Machine-learning estimates, not calculations

formula, method, remark, W_sep [J m-2]
trigonal La2O2Se(01-11) deposited on tetragonal BaTiO3(100), ML-predicted r²SCAN+rVV10, -, 1.5
Os(0001) coating on α-MoB-structured MoB(112), ML-predicted r²SCAN+rVV10, "this method has passed no lab check, and failed one on pairs that react", 5.3